Machine-learning estimates for possibly hypothetical materials (not calculations)

CsK2Au7 in Amm2 / ML-r²SCAN / atomization energy per atom with SOC: 2.97 eV per atom
Sr3(FeO3)P in Cmcm / ML-r2SCAN shifted to the HSE06 gap / photon energy hν at the 10 per micron onset of direct absorption: 2.58 eV
C14H12O4S in Cc / ML-r2SCAN+rVV10 / bulk modulus B: 11 GPa
Ba2PtAl in Pmc2_1 / ML-r²SCAN / electronic density of states N(EF) with SO coupling: 0.77 per eV per atom